ML estimates for real and hypothetical materials (not first-principles results).

- ordered In₀.₇₅Al₀.₂₅As (space group P4̄3m, no. 215), C at the As position (C_As): ML-r2SCAN+rVV10 with HSE06 band edges (remark: further charges may be stable) (1-/0) CTL above the VBM 0.04 eV
- ZnGeAs₂ (space group I4̄2d, no. 122), Ga at the Zn position (Ga_Zn): ML-DD-RSH-CAM (remark: further charges may be stable) (1-/0) CTL above the VBM 1.40 eV
- Sr₆CaHf(BO₃)₆ (space group R3̄, no. 148), Mg at the Hf position (Mg_Hf): ML-HSE06 hybrid DFT (remark: further charges may be stable) (1-/0) CTL above the VBM 0.82 eV
- monoclinic Ba₂TiO₄, N at the O position (N_O): ML-HSE06 hybrid DFT (remark: further charges may be stable) (1-/0) CTL above the VBM 2.57 eV
- HfSe2 (space group P63/mmc), interstitial Hf: ML-HSE06 hybrid DFT (remark: further charges may be stable) (1-/0) CTL above the VBM 1.55 eV
- ordered BeTe₀.₆Se₀.₄ (space group I4̄m2, no. 119), Sb at the Te position (Sb_Te): ML-HSE06 hybrid DFT (remark: further charges may be stable) (1-/0) CTL above the VBM 0.76 eV
- C₁₄H₁₈MgO₆ (space group P2₁/c, no. 14), H-on-C antisite defect (H_C): ML-r2SCAN with HSE06 band edges (remark: further charges may be stable) (1-/0) CTL above the VBM 2.40 eV
- InSb (space group P63mc), Ba on In's site: ML-HSE06 hybrid DFT (remark: further charges may be stable) (1-/0) CTL above the VBM 0.04 eV
- CaYCuTeSe₂ (space group Cmcm, no. 63), vanadium at the Y position: ML-HSE06 hybrid DFT (remark: further charges may be stable) (1-/0) CTL above the VBM 0.38 eV
- Sr₂NbN₃ (strontium niobium nitride) (space group C2/c, no. 15), Ti at the Nb position (Ti_Nb): ML-r2SCAN with HSE06 band edges (remark: further charges may be stable) (1-/0) CTL above the VBM 0.72 eV
- ordered In₀.₅Ga₀.₅N (space group I4̄2d, no. 122), Ni at the In position (Ni_In): ML-HSE06 hybrid DFT (remark: further charges may be stable) (1-/0) CTL above the VBM 1.15 eV
- CS (space group Pnma, no. 62), As at the S position (As_S): ML-HSE06 hybrid DFT (remark: further charges may be stable) (1-/0) CTL above the VBM 2.40 eV
- Se (space group P3₁21, no. 152), substitutional N impurity (N_Se): ML-HSE06 hybrid DFT (remark: further charges may be stable) (1-/0) CTL above the VBM 0.63 eV
- Cu₂SiSeS₂ (space group Imm2, no. 44), Br at the S position (Br_S): ML-DD-RSH-CAM (remark: further charges may be stable) (1-/0) CTL above the VBM 1.57 eV
- sinoite (Si₂N₂O), Ga at the Si position (Ga_Si): ML-HSE06 hybrid DFT (remark: further charges may be stable) (1-/0) CTL above the VBM 0.89 eV
- AgCd2GaPo4 (space group Amm2), Po vacancy: ML-r2SCAN with HSE06 band edges (remark: further charges may be stable) (1-/0) CTL above the VBM 0.30 eV